The ML-estimated energy gap characteristic of Ba2CaO6S is 4.93 eV. It is known that KV2N0.45P2.55O13 (Ima2) has an ML-estimated band gap of 2.61 eV. The room-temperature ML-estimated bandgap for Bi0.24Sb1.76Se3 (Pnma) is approximately 0.98 eV. We study Gd4GeO4Se4, whose ML-estimated band gap is 1.70 eV.